These calculated values have been blurred a little, so none is exact

Crystal & Symmetry & Case & Functional & Remark & Result \\
\hline
theta-Al$_{2}$O$_{3}$ & - & Mg–Mg complex ($\mathrm{Mg_{Al}}$–$\mathrm{Mg_{Al}}$) & approximate hybrid DFT (HSE06) & - & pair binding energy ($\mathrm{Mg_{Al}}^{-}$ + $\mathrm{Mg_{Al}}^{0}$ ⇌ ($\mathrm{Mg_{Al}}$–$\mathrm{Mg_{Al}}$)$^{-}$, positive = bound) 0 eV \\
monoclinic HfO2 & P21/c & Sc on Hf's site next to interstitial H & approximate hybrid DFT (HSE06) & the host may rearrange around Sc_Hf(+1) & pair binding energy (Fermi level at the host's own trapped hole's level, positive = bound) -0.45 eV \\
baddeleyite (ZrO$_{2}$) & - & O–Ti complex ($\mathrm{O_{i}}$–$\mathrm{Ti_{Zr}}$) & approximate hybrid DFT (HSE06) & the host may rearrange around Ti_Zr–O_i(-3) & pair binding energy ($\mathrm{Ti_{Zr}}^{-}$ + $\mathrm{O_{i}}^{2-}$ ⇌ ($\mathrm{Ti_{Zr}}$–$\mathrm{O_{i}}$)$^{3-}$, positive = bound) 0.06 eV \\
4H-SiC & P63mc & Be on Si's site next to Sc on Si's site & approximate hybrid DFT (HSE06) & Be_Si–Sc_Si can rearrange into a lower defect & pair binding energy ($\mathrm{Be_{Si}}^{0}$ + $\mathrm{Sc_{Si}}^{0}$ ⇌ ($\mathrm{Be_{Si}}$–$\mathrm{Sc_{Si}}$)$^{0}$, positive = bound) 1.22 eV \\
HfZrO$_{4}$ & Pc, #7 & H–F complex ($\mathrm{H_{i}}$–$\mathrm{F_{O}}$), ordered alloy structure & approximate hybrid DFT (HSE06) & - & pair binding energy (neutral defects, positive = bound) 3.39 eV \\
InGaZnO$_{4}$ & P2/m, #10 & Sn–Ga complex ($\mathrm{Sn_{Ga}}$–$\mathrm{Ga_{Zn}}$), ordered alloy structure & approximate hybrid DFT (HSE06) & - & pair binding energy (neutral defects, positive = bound) -0.36 eV \\
rutile TiO$_{2}$ & - & Nb–Ga complex ($\mathrm{Nb_{Ti}}$–$\mathrm{Ga_{Ti}}$) & approximate hybrid DFT (HSE06) & sensitive to the host's soft mode & pair binding energy ($\mathrm{Ga_{Ti}}^{-}$ + $\mathrm{Nb_{Ti}}^{0}$ ⇌ ($\mathrm{Ga_{Ti}}$–$\mathrm{Nb_{Ti}}$)$^{-}$, positive = bound) 0.32 eV \\
rutile SnO$_{2}$ & P4$_{2}$/mnm, #136 & Ta–Ga complex ($\mathrm{Ta_{Sn}}$–$\mathrm{Ga_{Sn}}$) & approximate hybrid DFT (HSE06) & - & pair binding energy ($\mathrm{Ga_{Sn}}^{-}$ + $\mathrm{Ta_{Sn}}^{+}$ ⇌ ($\mathrm{Ga_{Sn}}$–$\mathrm{Ta_{Sn}}$)$^{0}$, positive = bound) 0.6 eV \\
α-quartz SiO$_{2}$ & - & Hf–Ga complex ($\mathrm{Hf_{Si}}$–$\mathrm{Ga_{Si}}$) & approximate hybrid DFT (HSE06) & Ga_Si–Hf_Si(-1) is lower with its parts further apart & pair binding energy (n-type limit, E$_{F}$ = E$_{c}$, positive = bound) -0.49 eV \\
zinc-blende GaAs & F-43m & Si on As's site next to Si on Ga's site & approximate hybrid DFT (HSE06) & - & pair binding energy ($\mathrm{Si_{As}}^{-}$ + $\mathrm{Si_{Ga}}^{+}$ ⇌ ($\mathrm{Si_{As}}$–$\mathrm{Si_{Ga}}$)$^{0}$, positive = bound) 0.6 eV \\
wurtzite GaN & P63mc & C on Ga's site next to a vacancy of N & approximate hybrid DFT (HSE06) & C_Ga–v_N can rearrange into a lower defect & pair binding energy ($\mathrm{C_{Ga}}^{+}$ + $\mathrm{V_{N}}^{+}$ ⇌ ($\mathrm{C_{Ga}}$–$\mathrm{V_{N}}$)$^{2+}$, positive = bound) 1.33 eV \\
wurtzite AlN & - & Zr–B complex ($\mathrm{Zr_{Al}}$–$\mathrm{B_{Al}}$) & approximate hybrid DFT (HSE06) & - & pair binding energy (neutral defects, positive = bound) 0.03 eV \\
cubic Y$_{2}$O$_{3}$ & Ia-3, #206 & Si–Si complex ($\mathrm{Si_{Y}}$–$\mathrm{Si_{Y}}$) & approximate hybrid DFT (HSE06) & the host may rearrange around Si_Y–Si_Y(+4) & pair binding energy ($\mathrm{Si_{Y}}^{2+}$ + $\mathrm{Si_{Y}}^{2+}$ ⇌ ($\mathrm{Si_{Y}}$–$\mathrm{Si_{Y}}$)$^{4+}$, positive = bound) 0.15 eV \\